crystal	symmetry	functional	remark	result
Sr3Ge2O5F4	P2/c, monoclinic	ML-DFT (r2SCAN)	-	predicted bandgap 4.5 eV
In0.25Ga0.75As0.4375P0.5625/In0.5625Al0.125Ga0.3125As interface, pseudomorphic on Al0.875Ga0.125As(001)	-	ML-HSE06 + SOC	this method failed a lab check	band offset VBM(first layer) − VBM(second layer) -0.3 eV
monolayer Bi2Se3 on Pd(100)	-	ML-r2SCAN+rVV10	-	unrelaxed work of separation W_sep 2.3 J m-2
amorphous GaSbTeSe (atomic ratio Ga:Sb:Te:Se = 18:20:57:5)	-	ML-r2SCAN+rVV10	a learned potential made the glass	Young's modulus 23 GPa
amorphous In–Zn–Sn–O (27.7 at.% In, 6.4 at.% Zn, 6 at.% Sn and 59.9 at.% O)	-	ML-r2SCAN+rVV10	a learned potential made the glass	volumetric mass density 6.7 g/cm^3
RhPt3Hg5	I4mm, tetragonal	ML-DFT (r2SCAN)	-	predicted bandgap 0.0 eV
a-La0.7Be0.3O1.35 in contact with InGaAs2	-	ML-r2SCAN with hybrid band edges	a learned potential made the glass; this method failed a lab check	electron tunneling barrier 2.9 eV
β-(AlxGa1−x)2O3 (x = 0.75)/β-(AlxGa1−x)2O3 (x = 0.375) interface, pseudomorphic on β-AlGaO3(001)	-	an ML model of a dielectric-dependent hybrid + SOC	this method failed a lab check	band offset VBM(first layer) − VBM(second layer) -0.2 eV